Predictions of a model fitted to DFT (not simulated directly):

Formula  Symmetry  Method  Shear modulus G [GPa]
LaRh4Si6  I-42m  ML-r²SCAN  77
Hf4MoC4  I4/m, tetragonal  ML-r²SCAN  155
C7H6Cl2N2O  P21/c, monoclinic  ML-r2SCAN+rVV10  6.3
CuSnTePbSe3  R-3m, rhombohedral  ML-r2SCAN+rVV10  15.4